AgMgInSe3 (C2221), neutral missing Ag atom, Ag-rich conditions by ML-r2SCAN+rVV10 → E_f 1.02 eV